Estimated by a model fitted to DFT

[estimated HSE06] wurtzite ZnO, C on the O site next to a Hf_Zn substitution (remark: shallow levels aren't counted): +1/0 level relative to the VBM = 2.5 eV
[estimated HSE06] diamond cubic Si, 1NN complex of interstitial N with the Si_i defect: fixed-charge binding energy for N_i(-1) + Si_i(0) → N_i–Si_i(-1) = 2.8 eV